Compound; Symmetry; Theory; Optical absorption per unit volume of a small spherical particle in water between 700 and 1350 nm [μm²/μm³]
In₁₁Ni₃Ti₆; Imm2; ML-r2SCAN; 4.46
CaGa₂PdZn; I4̄m2; ML-r2SCAN; 4.10
Cu₅RuSc₆; Cmmm; ML-r2SCAN; 9.3
Al₇Ga₁₂Mg; R3̄; ML-r2SCAN; 0.95
Ir₆MoTa; P6̄m2; ML-r2SCAN; 3.30
GaNiRu; Imma; ML-r2SCAN; 3.77
GeN₂Ru₈; C2/m; ML-r2SCAN; 2.67
CaLa3Ag4; P4/mmm; ML-r2SCAN; 8.25
OsPd₂Sr₃W₃; Fm3̄m; ML-r2SCAN; 5.06
AlDy₃Si; Pm3̄m; ML-r2SCAN; 4.77
AsNi₂Te₂; P6₃/mmc; ML-r2SCAN+rVV10; 4.77
CoGe₂Zr; P4/mmm; ML-r2SCAN; 5.13
CuNi₄Rh₄; I4/mmm; ML-r2SCAN; 2.53
Fe₂Re; I4/mmm; ML-r2SCAN; 3.43
In₂La; I4₁/amd; ML-r2SCAN; 5.05
CaGa₁₀La; Pmmm; ML-r2SCAN; 2.64
NbPdZn; P6̄2m; ML-r2SCAN; 3.46
GaLa₄Sn₃; P4/mmm; ML-r2SCAN; 5.56
Ba₇Ca₇Si₁₉; R3̄c; ML-r2SCAN; 4.79
Ag₂InSr₂; C2/c; ML-r2SCAN; 5.11
Mn4In2Ga5; Pnnm; ML-r2SCAN; 4.05
Ni₃SiZn₄; P4/mmm; ML-r2SCAN; 5.43
Zr7CoCu7As6P4; P1; ML-r2SCAN; 4.96
BaFeNb; I4mm; ML-r2SCAN; 5.40